Values estimated by a neural network for possibly hypothetical materials:

formula  space group  case  method  remark  result
Ta(B) alloy at 600 K  -  -  ML-r²SCAN  -  free energy change per solute atom on segregation from the bulk to grain boundaries -2.62 eV
PdSc7  Cmcm, no. 63  Sc_Pd + Pd_Sc antisite pair, charge: 0  ML-r²SCAN  -  E_f (close antisite pair) 0.96 eV
LaSi on ZnO(000-1)  -  -  ML-r2SCAN with HSE06 band edges  this method failed a lab check  n-type Schottky barrier -0.07 eV
Ba4FeNbO8  I-4m2  at 300 K  ML-r2SCAN+U  -  isotope-pure lattice thermal conductivity (LTC) 2.79 W m⁻¹ K⁻¹
In2TiO5 (indium titanate)  Pnma, no. 62  In_Ti + Ti_In antisite pair, charge: 0  ML-r²SCAN  -  E_f (close antisite pair) 1.90 eV
ML MoTe2 with an a-Sc0.7Sr0.3O1.84N0.2 overlayer  -  -  ML-r2SCAN with hybrid band edges  a learned potential made the glass; this method failed a lab check  electron barrier height 2.51 eV
NbV2Ru  Fm-3m  (211) surface  ML-r²SCAN  -  DFT-r2SCAN adsorption energy of atomic hydrogen -1.03 eV
P3121 GaAsO4(0001)/P42/mnm SnO2(100) heterojunction  -  -  ML-r2SCAN+rVV10 with HSE06 band edges  -  valence band offset Ev(GaAsO4) − Ev(SnO2) -0.16 eV
AlCa2GeP  P21/m, no. 11  (001) surface plane  ML-r2SCAN+rVV10  -  surface energy γ 0.71 J/m^2
KAgPuBr6  P-31c  -  ML-r2SCAN+rVV10  -  average electron effective mass 25.0 mₑ
RhFeAl2O6  Pc, no. 7  300 K  ML-r²SCAN  -  isotope-pure lattice thermal conductivity (LTC) 15.2 W m⁻¹ K⁻¹
Ac2GeI2 homobilayer  -  -  ML-r2SCAN+rVV10  this method failed a lab check  work of adhesion 0.196 J/m^2
VK3O3S  P21/m, no. 11  -  ML-HSE06  -  ε∞ 2.82
P63/mmc MgMoN2(0001) on top of Pnma TcP3(100)  -  -  ML-r2SCAN+rVV10  this method failed a lab check  interfacial work of separation 1.83 J/m^2
AlAsO4 (aluminum orthoarsenate)  P2/c, no. 13  neutral O vacancy (V_O), O-rich conditions  ML-r2SCANh  -  ΔEf 3.65 eV
BeBiSiBO6  Pca21, no. 29  vacancy-mediated Be self-diffusion, ion charge: 2, path: the easiest  ML-r2SCAN on a learned potential's paths  -  migration energy 2.48 eV
RhGa2  P4/mmm  -  ML-r²SCAN  -  resistivity ρ at 300 K 16.6 micro-ohm cm
ScCu6NaO8  Pm-3, no. 200  -  ML-r2SCAN+U  -  predicted Eg 0.92 eV
crystalline Ta3Ir/a-Al2O3 interface  -  -  ML-r²SCAN  a learned potential made the glass; this method failed a lab check  gate electrode EWF 4.16 eV
4H-SiC with an a-Pr0.8P0.2O1.7 overlayer  -  -  ML-r2SCAN with hybrid band edges  a learned potential made the glass; this method failed a lab check; 4f levels left out  electron barrier height 0.96 eV
Ba2AcBiO5  I4/mcm  -  ML-HSE06  -  predicted Eg 2.92 eV
Co4NbMg6Ba2O18  P1, no. 1  Co_Nb + Nb_Co antisite pair, charge: 0  ML-r2SCAN+U  -  E_f (close antisite pair) 0.07 eV
AgGaP2Se6 homobilayer  -  -  ML-r2SCAN+rVV10  this method failed a lab check  work of adhesion 0.266 J/m^2
Cu2Zn4TeS7  P-1, no. 2  -  ML-r²SCAN  -  shear elastic modulus 25.0 GPa
amorphous H69Zr18La13 oxynitride with 38% N  -  -  ML-r2SCAN+rVV10  a learned potential made the glass  Young's modulus 78 GPa
IrMg2Sc3  Cmmm, no. 65  -  ML-r²SCAN  -  formation enthalpy -0.43 eV atom⁻¹
Al7Ag3Co5Si  R3m, no. 160  neutral Co vacancy (V_Co), Co-rich conditions  ML-r²SCAN  -  ΔEf 0.41 eV
a-Mg0.56Al0.33Si0.11O1.275  -  -  ML-r²SCAN  a learned potential made the glass  formation energy -2.95 eV atom⁻¹
Nb3Y/a-HfO2 interface  -  -  ML-r²SCAN  a learned potential made the glass  ideal work of separation with unrelaxed surfaces 3.32 J/m^2
CoLaN  Ibam, no. 72  -  ML-r²SCAN  -  formation enthalpy -0.83 eV atom⁻¹
Ta2B (ditantalum boride)  I4/mcm, no. 140  (211) surface plane  ML-r²SCAN  -  WF 4.53 eV
CeAl2 (cerium dialuminide)  P6/mmm, no. 191  -  ML-PBEsol  -  B0 67 GPa